# Values estimated by a neural network for materials that may not exist

ML-r2SCAN+rVV10 run on Rb2Cd2Te2S (C2/m, No. 12) finished: hole mass = 0.9 m_0
ML-r2SCAN+U run on KIn(WO4)2 (P-3, No. 147) finished: hole mass = 6 m_0
ML-r2SCAN+rVV10 run on CdZnCl4 (C2/m, No. 12) finished: hole mass = 2.2 m_0
ML-r2SCAN run on Cu2InAlS4 (I-4, No. 82) finished: hole mass = 1.4 m_0
ML-r2SCAN run on AgHfO(PO4) (C2/c) finished: hole mass = 8 m_0
ML-r2SCAN+rVV10 run on Hg3GeS5 (I4/mcm) finished: hole mass = 1.0 m_0
ML-r2SCAN run on Rb2Mn3O4 (C2/c, No. 15) finished: hole mass = 5 m_0
ML-r2SCAN+rVV10 run on SnTe2PtS8 (R3) finished: hole mass = 1.2 m_0
ML-r2SCAN run on LiY3SiSe7 (P63, No. 173) finished: hole mass = 1.1 m_0
ML-r2SCAN+rVV10 run on Ba4Te2PbSeS2 (P21/m) finished: hole mass = 1.0 m_0
ML-r2SCAN run on Na3LiPu2S6 (C2/m, No. 12) finished: hole mass = 4 m_0
ML-r2SCAN+rVV10 run on Na5Br4Cl (Immm, No. 71) finished: hole mass = 2.0 m_0